Machine-learning estimates for real and hypothetical materials

Calculations on a Te substitutional on F in zinc hexafluorostannate (ZnSnF6) (R-3) with ML-r2SCAN with HSE06 band edges (remark: further charges may be stable) yield a transition level above valence band (+1/0) of 3.44 eV.
With ML-r2SCAN+rVV10 with HSE06 band edges, we obtain for PdTe2/ML GeS (remark: this method failed a lab check) an electron barrier of 1.44 eV.
Calculations on LiTaO3(11−20) covered by AgMg(110) with ML-r2SCAN+rVV10 with HSE06 band edges yield an electron barrier of 0.80 eV.
With ML-HSE06 with spin–orbit coupling, we obtain for InGaSb (In fraction 0.25)/MgSe on a (001) ZnTe substrate (remark: this method failed a lab check) an electron barrier from the first layer into the second of 0.43 eV.